Properties predicted by machine learning for possibly hypothetical materials (not simulated directly)

## monoclinic MgSiAsP (No. 9), substitutional antimony impurity at the silicon site
ML-DD-RSH-CAM results
remark: further charges may be stable
E(0/+) - E_VBM: 1.75 eV

## a-Nb₀.₅₁Sn₀.₄₉O₂.₂₅₅
ML-r²SCAN+rVV10 results
remark: a learned potential made the glass
formation energy per atom: -2.33 eV per atom

## cubic CoRu₂ (No. 225), (111) surface
an ML model of the study of adsorption in HSE06 (starting from r²SCAN's structures) results
hybrid-DFT (HSE06) adsorption energy for *Cl: -1.30 eV

## MoN/6H-SiC (0001) interface
ML-r²SCAN results
energy per unit interface area: -2.72 J/m²

## Pt3P4 (Cc), (010) surface
ML-r²SCAN+rVV10 results
vacuum work function: 5.26 eV

## tetragonal ZrTaSe (No. 129)
ML-r²SCAN results
predicted energy band gap: 0.00 eV

## rhombohedral HoGa₃ (No. 166)
ML-r²SCAN results
bulk modulus B0: 79 GPa

## monoclinic Ni₂TeSO₈ (No. 6)
ML-r²SCAN+U results
hole mass: 4.2 m0